Approximate values from a learned model for possibly hypothetical materials:

[ML-r²SCAN+rVV10 with HSE06 band edges] kesterite-type Cu2ZnGeTe4, Li_Zn defect, under the most favorable growth conditions for the defect (remark: further charges may be stable): defect formation energy at mid-gap = 0.1 eV